Estimates, from a fitted model

# ML-estimated static relative permittivity; ML-estimated total thermal conductivity [W/mK]; ML-estimated characteristic Debye temperature [K]; ML-estimated bulk modulus B [GPa]
TmMgAlO4 (R-3m, rhombohedral): 12 5.1 590 170
ZnBrF: 7.8 1.9 220 32
BaFe3CS6: 14 1.4 250 40
Ca$_{4}$FeB$_{3}$S$_{10}$: 11 1.7 330 52
Ba3La2S5Cl2: 14 1.1 240 47
I4/mmm Ce$_{2}$Ti$_{2}$Se$_{2}$O$_{5}$: 36 1.9 330 100
TePbS$_{4}$: 38 0.79 180 25
SiCSe: 7.3 16 280 29
CaInGeBO6: 11 4.3 490 120
Al$_{4}$Cl$_{2}$O$_{5}$: 7.1 7.4 600 90
VCo3Cu6Se13: 11 2.0 220 44
K$_{8}$Te$_{3}$SeO$_{10}$: 7.4 0.9 230 25
yttrium indium nitride Y$_{0.06}$In$_{0.94}$N: 14 26 380 130
dysprosium copper oxide Dy$_{2}$CuO$_{4}$: 16 6.5 380 150
Ba$_{2}$TbCe$_{0.018}$Ta$_{0.05}$Nb$_{0.95}$O$_{6.04}$: 41 2.4 420 140
cesium europium bromide Cs$_{3}$Eu$_{2}$Br$_{9}$: 6.7 0.70 120 13
In$_{0.91}$B$_{0.09}$N: 14 19 410 140
barium strontium gallium oxide BaSrGa$_{4}$O$_{8}$: 11 3.0 380 80
Ca3Ta2ZnS9: 21 0.9 280 59
FePtSe3: 17 2.7 220 53
magnesium iron gallium oxide MgFeGaO$_{4}$: 13 8.0 630 180
magnesium manganese palladium oxide Mg$_{2}$Mn$_{2}$PdO$_{8}$: 11 4.5 540 140
Rb6LuLa2Cl15: 6.7 0.69 180 18
Tb$_{0.25}$La$_{1.75}$C$_{2}$N$_{4}$O: 14 2.9 360 100